Crystal  Space group  Theory  Elastic modulus c12 [GPa]
orthorhombic CdZn2Te3  Imm2, No. 44  ML-r2SCAN+rVV10 and r2SCAN  26